At the ML-r2SCAN+rVV10 level, Hf3CeO8 in No. 121 shows a predicted energy band gap of 2.5 eV.
According to ML-DFT (r2SCAN), L21 NdCu2In (remark: 4f levels left out) has a predicted energy band gap of 0.0 eV.
According to ML-r2SCAN+rVV10, S2H12CuN8O8 in No. 15 has a predicted energy band gap of 1.6 eV.
At the ML-DFT (r2SCAN) level, Cd3Be3Se4S2 in No. 8 shows a predicted energy band gap of 2.4 eV.
At the ML-r2SCAN+rVV10 level, Sr3CaSi4Bi4 in No. 140 shows a predicted energy band gap of 0.0 eV.
At the ML-DFT (r2SCAN) level, La2Al2B9 in No. 139 shows a predicted energy band gap of 0.0 eV.
According to ML-r2SCAN+rVV10, Mn5AgAs2 in P4/nmm has a predicted energy band gap of 0.0 eV.
According to ML-DFT (r2SCAN), Cu3PtSe4 in P-43m has a predicted energy band gap of 0.0 eV.